Estimates, from a fitted model

ML-estimated shear modulus G [GPa]:
MoPd8: 65
Zn3Fe6PtS2O17: 38.1
IrLa: 25.4
Ti2.3Li0.7Al1.1C1.8: 104
Zr4Mn3Pt5: 70
SrAs2Sn: 21.3
Ru$_{2}$O$_{7}$: 9.4
Ba$_{0.96}$Sr$_{0.04}$: 5.5
Li$_{2}$Zn$_{2}$SiTc$_{6}$O$_{26}$: 22.9
Tb$_{0.9}$Ho$_{0.1}$: 22.6
O$_{4}$P: 9.4
Cd$_{0.84}$Ga$_{0.16}$O: 48.3
RbLa(CO3)2: 24.2
Ti6InSiC4: 127
Ta6N5: 179
Mo$_{2}$Fe$_{25}$Be$_{3}$Zr$_{3}$Sm$_{2}$: 70
Cu$_{2.01}$Zn$_{1.03}$Ge$_{0.588}$Ti$_{0.392}$Se$_{4}$: 24.8
NiIn$_{2}$La: 29.3
PtCaBN: 69
FeInB: 68
CaTl2V6H2O18: 19.1
Ba$_{3}$K$_{4}$P$_{3}$Te$_{2}$Cl$_{33}$: 6.5
ZrSrCO$_{5}$: 47.0
Si$_{2}$YS: 48.8
Cu$_{2}$Ga$_{0.05}$Si$_{0.95}$Se$_{3}$: 24.4
In$_{2}$SrSm$_{2}$O$_{7}$: 68
europium(III) iodide: 8.4
hexagonal molybdenum monocarbide (No. 187): 252
Ti$_{0.7}$K$_{0.3}$P: 32.7
InSc$_{3}$PC: 71
BeGa2O4: 107
Ga$_{2}$CN$_{2}$O$_{2}$: 31.0